Formula  Space group  Method  Width of the photon-energy range with hyperbolic dispersion [eV]
ZrPdIn2  I4/mmm, #139  ML-r2SCAN meta-GGA  0.000
Zn3GeSb2  Cmmm  ML-r2SCAN meta-GGA  0.000
Ca2CrZn4Si3  P-4m2, #115  ML-r2SCAN meta-GGA  0.202
ScAg2Al6  P-62m, #189  ML-r2SCAN meta-GGA  0.000
La2Pd5CuSi2  Amm2  ML-r2SCAN meta-GGA  0.000
Nb4Al3ZnCu4  P3m1, #156  ML-r2SCAN meta-GGA  0.000
Th3UCr4C6  C2/m, #12  ML-r2SCAN meta-GGA  0.000
Ag2In8Ga3  Cmmm, #65  ML-r2SCAN meta-GGA  0.000
CrMn6Co5  Cmmm, #65  ML-r2SCAN meta-GGA  0.000
BaAlRuGa2  I-4m2, #119  ML-r2SCAN meta-GGA  0.000
Ca2Sc5PB2  P4/mbm, #127  ML-r2SCAN meta-GGA  0.000
La2Sn5In3  Ibam  ML-r2SCAN meta-GGA  0.000
titanium dinitride (TiN2)  C2/m, #12  ML-r2SCAN meta-GGA  0.071
Zr5SeTe5  C2/m  ML-r2SCAN meta-GGA  0.000
LaMgCo6Si7Rh6  P-6, #174  ML-r2SCAN meta-GGA  0.000
AgZn7In12  R-3, #148  ML-r2SCAN meta-GGA  0.000